Neural-network predictions for materials that may not exist

orthorhombic Ga5AuMg6 (Cmmm) was studied in ML-r2SCAN, where its heat of formation equals -0.21 eV/atom. Within ML-HSE06, Ag3Sr2SbO6 (P3112) is found to have an electronic part of the relative permittivity (εel) of 3.92. MgAu deposited on GaN (0001) was studied in ML-r2SCAN, where its γ_int equals 1.32 J/m2. Within ML-r2SCAN+rVV10 with HSE06 band edges, 1L-PbI2 in contact with HfSiS (remark: this method failed a lab check) is found to have an Ec − EF at the interface of 0.48 eV. Within ML-r2SCAN, Ga3Bi in contact with HfO2 (remark: a learned potential made the glass) is found to have a W_sep (unrelaxed) of 0.54 J/m2. orthorhombic AlNiHf (Imma) was studied in ML-r2SCAN, where its elastic shear modulus equals 92 GPa. Within ML-r2SCAN, CsNa7I7Br7 (Fm-3m) (remark: without LO-TO splitting) is found to have an ω_max(Γ) of 197 1/cm. Pmmn RuB2(110) on I-42d ZnSiAs2(110) was studied in ML-r2SCAN+rVV10 with HSE06 band edges (remark: this method failed a lab check), where its Ec − EF at the interface equals 0.83 eV. tetragonal Au5InGe (P4/mmm) was studied in ML-r2SCAN, where its predicted energy band gap equals 0.00 eV. Within ML-r2SCAN+rVV10, a (01-11) slab of trigonal Nb2TiC3 (P-3m1) is found to have a surface energy σ of 2.27 J/m2. The V_{Ge}^0 defect in orthorhombic MoZrGe (Pnma) (germanium chemical potential at its upper limit) was studied in ML-r2SCAN, where its ΔEf equals 3.82 eV. hexagonal Al2SrP2 (P6_3/mmc) was studied in ML-r2SCAN, where its average electron effective mass equals 0.39 m₀. Within an ML model of a dielectric-dependent hybrid+SOC, the interface of SrxPb1−xSnO3 (x = 0.5) with SrSnO3 on PbSnO3(001) (remark: this method failed a lab check) is found to have an Ev(first layer) - Ev(second layer) of 1.10 eV. Within ML-r2SCAN+rVV10 with HSE06 band edges, Au (111) bonded to Li2O (111) is found to have an Ec − EF at the interface of 5.43 eV. Within ML-r2SCAN, the (211) surface of Rh6Ga5 (I4/mmm) is found to have a workfunction of 4.63 eV. Within ML-PBEsol, trigonal Pt2Zn3Al4Hf3 (P-3m1) is found to have an elastic shear modulus of 69 GPa. Within ML-r2SCAN, Zn3Ag3Al8 (Immm) is found to have a predicted energy band gap of 0.00 eV. monoclinic Ga3In2Be6N9 (P2_1/c) was studied in ML-r2SCAN, where its average electron effective mass equals 0.29 m₀. Within ML-r2SCAN, a (001) slab of monoclinic W2TaKTe3 (P2_1/m) is found to have a surface energy σ of 0.18 J/m2. Within ML-r2SCAN, monoclinic Al2Zn2Cu5 (C2/m) is found to have a plasma energy of 7.47 eV. Within ML-r2SCAN, amorphous 70CaO-23WO3-7TiO2 (mol%) (remark: a learned potential made the glass) is found to have a zero-frequency dielectric constant of 13.6. trigonal sodium lutetium tetrafluoride (P-3) (at T = 300 K) was studied in ML-r2SCAN, where its κL (isotopically pure) equals 2.18 W/mK. The (001) surface of CaMnCuGe2 (I-4m2) was studied in ML-r2SCAN, where its workfunction equals 2.46 eV. amorphous Si14S86 was studied in ML-r2SCAN+rVV10 (remark: a learned potential made the glass), where its Young's modulus (Y) equals 10.6 GPa.